Predictions of a model fitted to DFT for known or invented materials (not calculations)

When a-Fe0.75P0.16B0.09 is calculated with ML-r2SCAN meta-GGA (remark: a learned potential made the glass; the modulus is about 15% above a fully relaxed glass's), the Young's modulus is 155 GPa.

When a Ca2In/GaSb (100) Schottky junction is calculated with ML-r2SCAN meta-GGA, the interfacial energy γ is -1.16 J/m².